Values estimated by a neural network for possibly hypothetical materials.

[ML-r2SCAN+rVV10] melt-quenched amorphous Ga42Ge31Ta27 (remark: a learned potential made the glass): formation energy = 0.01 eV/atom
[ML-r2SCAN on a learned potential's paths] MnWO4 (No. 14), O vacancy diffusion, ion charge: -2, path: the easiest: migration barrier = 0.87 eV
[ML-DFT (r2SCAN)] CaMgTa2Bi2O10 (No. 2): electronic permittivity = 4.74
[ML-HSE06 + SOC] InGaSb (In content 50%)/InAlSb (In content 37.5%) heterojunction, pseudomorphic on InAs(110) (remark: this method failed a lab check): electron barrier from the first layer into the second = 0.38 eV
[ML-r2SCAN+rVV10] rock salt-structured LiCl (110) covered by NiAl (110) (remark: this method failed a lab check): work of separation = 0.41 J/m²
[ML-r2SCAN+rVV10] glassy Ag33Ge31Te20S16 (remark: a learned potential made the glass): density = 6.32 g/cm³
[ML-r2SCAN+U and HSE06] Na2ZnCl4 (No. 10): static permittivity = 6.15
[ML-DFT (r2SCAN)] Tl in hcp Co at 700 K: free energy of segregation to grain boundaries = -0.82 eV
[ML-r2SCAN+rVV10] cubic NiAl (110)/orthorhombic CdP2 (010) interface (remark: this method failed a lab check): work of separation = 1.34 J/m²
[ML-DFT (r2SCAN)] Mn3Pt12Sb (No. 123): bulk modulus = 221 GPa
[ML-r2SCAN+rVV10] NaHIBr (Cm): mean electron mass = 0.39 electron masses
[ML-r2SCAN on a learned potential's paths] Fe3AuN (No. 221), N hopping between interstitial positions, path: the easiest: migration barrier = 1.38 eV